Compound	Space group	Theory	Maximum local magnetic moment [μB]
GdO$_3$W	Pnma	ML-r²SCAN+U	7.0